Surrogate-model predictions

film of TaP(001) (I4₁md) on HfSi(001) (Pnma); estimated r2SCAN+rVV10; work of separation 4.08 J/m²
film of MnPS₃(001) (C2/m) on Zr₃GeO₈(001) (I4̄2m); estimated r2SCAN+rVV10; work of separation 0.3 J/m²